A fitted model's guesses for known or invented materials

compound	symmetry	method	ρ0 × λ [×10⁻¹⁶ Ω m²]
cubic tricobalt phosphide	Fm-3m, No. 225	ML-r2SCAN	9.0
Zr2Sc2TiCo2Ni	R3m	ML-r2SCAN	17.0
orthorhombic Rh2Pd10Zr6Y18O3	Immm, No. 71	ML-r2SCAN	27.6
monoclinic Ga2Ti3Y2	C2/m, No. 12	ML-r2SCAN	38.8